# Neural-network predictions for real and hypothetical materials

BaTa(BF4)F6 (P2/c) by ML-r²SCAN => effective mass of electrons 31 mₑ
AgTaCl6 (R-3) by ML-r2SCAN+rVV10 => effective mass of electrons 2.07 mₑ
ScNi2 deposited on AlGaSb2(001) by ML-r²SCAN => interface energy E_int 0.36 J/m²
melt-quenched amorphous Si19Ga13Te51Se17 by ML-r²SCAN (remark: a learned potential made the glass) => static dielectric constant 11.9